Surrogate-model predictions for possibly hypothetical materials

AlHf2O3 (P1)
functional: ML-DFT (r2SCAN)
unscreened plasma frequency: 1.8 eV

AsO<sub>9</sub>P<sub>2</sub>Tl (No. 162)
functional: ML-DFT (r2SCAN)
formation energy per atom: -1.7 eV atom⁻¹

lutetium(III) nitride (No. 164)
functional: ML-DFT (PBEsol)
formation energy per atom: -1.8 eV atom⁻¹

Au<sub>6</sub>Ba<sub>2</sub>Ga<sub>6</sub>Sc (No. 38)
functional: ML-r2SCAN+rVV10
rigidity modulus: 30 GPa

Fe<sub>2</sub>HfO<sub>5</sub> (No. 63)
functional: ML-DFT (r2SCAN)
low-frequency dielectric constant: 19

Pt(As) alloy at 750 K
functional: ML-DFT (r2SCAN)
ΔG<sub>seg</sub> at grain boundaries: -0.7 eV

Al<sub>2</sub>BaGe (No. 99)
functional: ML-DFT (r2SCAN)
remark: without LO-TO splitting
maximum zone-center phonon frequency (no LO-TO splitting): 311 cm^-1

(10-10) CaIn<sub>3</sub>Pt<sub>2</sub> surface (No. 191)
functional: ML-RPBE
DFT (RPBE) adsorption energy for S*: -1.6 eV